# Output of a DFT surrogate for real and hypothetical materials

bilayer Hf3I2 was studied in ML-r²SCAN+rVV10 (remark: this method failed a lab check), where its work of adhesion (Wad) equals 0.356 J m⁻².
Pnma YScO3(100) covered by Fd-3m Pd13Te3(100) was studied in ML-r²SCAN+rVV10 (remark: this method failed a lab check), where its ideal work of separation (W_sep) equals 1.30 J m⁻².
AsP6 [P2] was studied in ML-r2SCAN meta-GGA, where its optical dielectric constant equals 9.3.
The (041) face of Th-Au-Al compound ThAuAl2 [Cmcm] was studied in an ML model of the study of adsorption in HSE06 (starting from r²SCAN's structures), where its adsorption energy E_ads of HCOO calculated with the HSE06 hybrid functional equals -3.25 eV.
Within ML-r2SCAN meta-GGA, a neutral Sc vacancy in TaScN2 [P4/mmm] (Sc-rich) is found to have a ΔEf of 2.59 eV.
Within ML-DFT (PBEsol), TaTiNbVCr8 [P-62m] is found to have an estimated band gap of 0.00 eV.
A dilute Sc solute in Ag [Fm-3m] was studied in ML-r2SCAN meta-GGA, where its heat of solution ΔH_sol from the pure element equals -0.50 eV.
melt-quenched amorphous silicon aluminum oxynitride (Si0.72Al0.28O1.544N0.211) was studied in ML-r²SCAN+rVV10 (remark: a learned potential made the glass), where its density (d) equals 2.50 g cm⁻³.
The (110) face of manganese sulfide Mn5S2 [C2/c] was studied in ML-r2SCAN meta-GGA, where its surface formation energy equals 0.77 J m⁻².
Pm-3m YPd3(111) on P21 HfZrO4(102) [ferroelectric hafnia (210)] was studied in ML-r²SCAN+rVV10 with HSE06 band edges (remark: this method failed a lab check), where its ΦBn equals 1.86 eV.
AgBi2TaTe2O10(100) surface [P-1] was studied in ML-r2SCAN meta-GGA, where its ionisation energy equals 5.11 eV.
YFe3Ag10Pd13Au [Pmmm] was studied in ML-r²SCAN, quasi-harmonic to first order, where its direction-averaged linear expansion coefficient αL(300 K) computed with the r2SCAN functional equals 14.9 ×10⁻⁶ K⁻¹.
Within ML-HSE06 + spin-orbit coupling, an Al0.5625Ga0.4375As0.3125P0.6875/Al0.75Ga0.25As0.375P0.625 heterostructure, (001) orientation, at the in-plane lattice constant of GaP (remark: this method failed a lab check) is found to have a conduction-band offset (Al0.75Ga0.25As0.375P0.625 minus Al0.5625Ga0.4375As0.3125P0.6875) of -0.11 eV.
Ag vacancy (Vac_Ag) diffusion in Ag2CdSiSe2S2 [C2] (ion charge: 1, path: the easiest) was studied in ML-HSE06 on a learned potential's paths, where its diffusion barrier equals 0.41 eV.
Within ML-r2SCAN meta-GGA, ZrMg2Pd4In [R-3m] is found to have an estimated band gap of 0.00 eV.
Fm-3m HfN(100) on R-3m Ba3V2O8(01-15) was studied in ML-r²SCAN+rVV10 with HSE06 band edges (remark: this method failed a lab check), where its ΦBn equals 0.50 eV.
Within ML-HSE06 hybrid DFT, the platinum sulfide Pt3S2 [Cmme] is found to have an estimated band gap of 0.00 eV.
amorphous B72P28 oxide was studied in ML-r²SCAN+rVV10 (remark: a learned potential made the glass), where its Young's modulus E equals 41.6 GPa.
Within ML-r2SCAN meta-GGA, Cs2Na3Mg2Zn6P17 [Pmm2] is found to have an optical dielectric constant of 7.45.
Within ML-r²SCAN+rVV10, an Au(110) contact to monolayer WSe2 is found to have an unrelaxed W_sep of 0.75 J m⁻².
A dilute Bi solute on C's site in C [R-3m] was studied in ML-r²SCAN+rVV10, where its heat of solution ΔH_sol from the pure element equals 5.51 eV.
C7H7NO6Ba [P-1] was studied in ML-HSE06 hybrid DFT, where its estimated band gap equals 4.70 eV.
In0.1875Al0.8125As/Al0.875Ga0.125As on GaP(001) was studied in ML-HSE06 + spin-orbit coupling (remark: this method failed a lab check), where its conduction-band offset (Al0.875Ga0.125As minus In0.1875Al0.8125As) equals 0.06 eV.
La8Sc7Cu8AsSe24 [P21] (at 300 K) was studied in ML-r2SCAN meta-GGA, where its isotopically pure κph equals 0.94 W m-1 K-1.